These calculated values have been blurred a little, so none is exact

formula; symmetry; system; theory; remark; energy of the -2/-3 transition above the valence band top [eV]
monoclinic HfO2; P21/c; Sc_Hf-V_O complex; approximate HSE06; at or just beyond a band edge in HSE06; 5.62